InxAl1−xAs (x = 0.0625)/InxGa1−xP (x = 0.5) heterojunction grown on GaAs(001); ML-HSE06 + SOC (remark: this method failed a lab check); valence band offset ΔE_v (positive if lower in In0.5Ga0.5P) 0.00 eV